Estimated by a model fitted to DFT

Task: estimate the estimated r2SCAN+rVV10 result for tetragonal WSi$_2$ (101) deposited on MAX-phase V$_2$GaC (0001).
Answer: interfacial work of separation 4.58 J/m²

Task: estimate the estimated r2SCAN+rVV10 result for cubic PbTe (100) deposited on cubic KZnF$_3$ (100).
Answer: interfacial work of separation 0.47 J/m²

Task: estimate the estimated r2SCAN+rVV10 result for cubic NbO (100) deposited on orthorhombic Zn$_2$SnO$_4$ (001) [spinel (100)] (remark: this method failed a lab check: work of separation).
Answer: interfacial work of separation 3.52 J/m²

Task: estimate the estimated r2SCAN+rVV10 result for cubic CaO (100) deposited on tetragonal AgGaSe$_2$ (110).
Answer: interfacial work of separation 0.45 J/m²

Task: estimate the estimated r2SCAN+rVV10 result for orthorhombic HfTe$_5$ (010) deposited on orthorhombic Nb$_2$B$_3$ (010).
Answer: interfacial work of separation 1.68 J/m²

Q: What does estimated r2SCAN+rVV10 give for F-43m BAs(110) on Pbcn AlTaO4(010)?
A: The interfacial work of separation is 0.51 J/m².

Task: estimate the estimated r2SCAN+rVV10 result for a film of Sr (111) on polar orthorhombic hafnia-type HfO$_2$ (110) (remark: this method failed a lab check: a work of adhesion's change between two substrates).
Answer: interfacial work of separation 1.46 J/m²

Q: What does estimated r2SCAN+rVV10 give for ε-Cu$_{15}$Si$_4$ (110) deposited on hexagonal NbSi$_2$ (10$\bar{1}$0)?
A: The interfacial work of separation is 3.57 J/m².

Task: estimate the estimated r2SCAN+rVV10 result for Fm-3m Pd(110) on Pm-3m Pd3Sn(110).
Answer: interfacial work of separation 4.08 J/m²

Q: What does estimated r2SCAN+rVV10 give for Fm-3m Ir2P(100) on Cmcm ZrGe2(010)?
A: The interfacial work of separation is 5.66 J/m².

Task: estimate the estimated r2SCAN+rVV10 result for rhombohedral MgAl$_2$Se$_4$ (0001) deposited on cubic SrTiO$_3$ (110).
Answer: interfacial work of separation 0.23 J/m²

Q: What does estimated r2SCAN+rVV10 give for tetragonal ZrO$_2$ (001) deposited on P-AuBr (001)?
A: The interfacial work of separation is 0.23 J/m².

Q: What does estimated r2SCAN+rVV10 give for η′-Cu$_6$Sn$_5$ (001) deposited on orthorhombic SrRuO$_3$ (010)?
A: The interfacial work of separation is 1.68 J/m².

Task: estimate the estimated r2SCAN+rVV10 result for rhombohedral As (0001) deposited on orthorhombic GeS (100) (remark: this method failed a lab check: work of separation).
Answer: interfacial work of separation 0.35 J/m²

Task: estimate the estimated r2SCAN+rVV10 result for fcc Rh (111) deposited on β-Ta$_2$N (10$\bar{1}$0).
Answer: interfacial work of separation 4.84 J/m²

Task: estimate the estimated r2SCAN+rVV10 result for Im-3m V(110) on P4/mbm Hf3Ge2(100).
Answer: interfacial work of separation 3.94 J/m²